Surrogate-model predictions

[estimated r2SCAN+rVV10] VB(010) on a Cr2AlC(10-10) substrate: work of separation (WoS) = 3.94 J m-2
[estimated r2SCAN+rVV10] Nb3S4(10-10) on a SrGa4O7(001) substrate (remark: this method failed a lab check: work of separation): work of separation (WoS) = 1.53 J m-2
[estimated r2SCAN+rVV10] LaOF(100) on a ZnAl2S4(110) substrate: work of separation (WoS) = 1.08 J m-2
[estimated r2SCAN+rVV10] MgPd(111) on an YPd3(111) substrate: work of separation (WoS) = 2.72 J m-2
[estimated r2SCAN+rVV10] DyH2(111) on a Rh(111) substrate: work of separation (WoS) = 3.33 J m-2
[estimated r2SCAN+rVV10] Mn5Ge3(10-10) on an Ir2P(111) substrate: work of separation (WoS) = 3.16 J m-2
[estimated r2SCAN+rVV10] Y5Ge3(0001) on a VTc(111) substrate: work of separation (WoS) = 3.27 J m-2
[estimated r2SCAN+rVV10] P4/nmm PaAs2(001) on R-3 Pd20Te7(01-12): work of separation (WoS) = 1.78 J m-2
[estimated r2SCAN+rVV10] film of V(110) on Nb2C(01−12) (remark: this method has passed no lab check, and failed one on pairs that react): interfacial cleavage energy = 4.29 J m-2
[estimated r2SCAN+rVV10] InBi(001) on a PrMg(100) substrate: work of separation (WoS) = 1.67 J m-2
[estimated r2SCAN+rVV10] TbZn(110) on a TiNiSn(110) substrate (remark: this method failed a lab check: work of separation): work of separation (WoS) = 2.76 J m-2
[estimated r2SCAN+rVV10] hexagonal YSi2(11-20) on a tetragonal PbTiO3(100) substrate (remark: this method failed a lab check: work of separation): work of separation (WoS) = 1.53 J m-2
[estimated r2SCAN+rVV10] Al(111) on a Na(110) substrate: work of separation (WoS) = 0.91 J m-2
[estimated r2SCAN+rVV10] P6222 NbGe2(10-11) on Pmc21 ScAlN2(010) [wurtzite (10-10)] (remark: this method failed a lab check: work of separation): work of separation (WoS) = 1.86 J m-2
[estimated r2SCAN+rVV10] GdScO3(001) on a VFeSb(110) substrate: work of separation (WoS) = 2.41 J m-2
[estimated r2SCAN+rVV10] Pa-3 CoS2(100) on I4/mmm Pt2Si(112): work of separation (WoS) = 1.4 J m-2
[estimated r2SCAN+rVV10] Ta2AlC(0001) on a Ba3V2O8(01-12) substrate (remark: this method failed a lab check: work of separation): work of separation (WoS) = 1.11 J m-2
[estimated r2SCAN+rVV10] W2B(001) on a RuAl(100) substrate: work of separation (WoS) = 6.29 J m-2
[estimated r2SCAN+rVV10] Mg2Si(110) on a RbHoSe2(10-14) substrate: work of separation (WoS) = 0.79 J m-2
[estimated r2SCAN+rVV10] YAlO3(110) on a BeO(10-10) substrate: work of separation (WoS) = 1.4 J m-2
[estimated r2SCAN+rVV10] t-ZrO2(100) on a LiC(011) substrate: work of separation (WoS) = 1.52 J m-2
[estimated r2SCAN+rVV10] Pnma PtGe(011) on R-3m SrZrN2(10-14) (remark: this method failed a lab check: work of separation): work of separation (WoS) = 1.41 J m-2
[estimated r2SCAN+rVV10] RbHoS2(0001) on a Ge2As2Te5(0001) substrate: work of separation (WoS) = 0.29 J m-2
[estimated r2SCAN+rVV10] P-3m1 TiTe2(0001) on I-42d CuGaSe2(110) (remark: this method failed a lab check: work of separation): work of separation (WoS) = 0.21 J m-2